# Surrogate-model predictions for known or invented materials (not simulated directly)

Hf5Sn3 on an AlP(001) substrate by ML-r2SCAN with HSE06 band edges (remark: this method failed a lab check) → electron barrier 0.54 eV
NbRh3 on an InGaAs2(001) substrate by ML-r2SCAN with HSE06 band edges (remark: this method failed a lab check) → electron barrier 0.02 eV
Hf2Au on a 4H-SiC(000-1) substrate by ML-r2SCAN with HSE06 band edges (remark: this method failed a lab check) → electron barrier 1.06 eV
V3Ge on a ZnO(000-1) substrate by ML-r2SCAN with HSE06 band edges (remark: this method failed a lab check) → electron barrier 0.17 eV
Nb3Au on a ZnO(000-1) substrate by ML-r2SCAN with HSE06 band edges (remark: this method failed a lab check) → electron barrier 0.19 eV
BaSi6 on a Si(110) substrate, with P segregation by ML-r2SCAN with HSE06 band edges (remark: this method failed a lab check) → electron barrier 0.48 eV
Nb2AlC on AlGaN2(000-1) by ML-r2SCAN with HSE06 band edges (remark: this method failed a lab check) → electron barrier 1.90 eV
RhGa on a CdSe(000-1) substrate by ML-r2SCAN with HSE06 band edges (remark: this method failed a lab check) → electron barrier 0.15 eV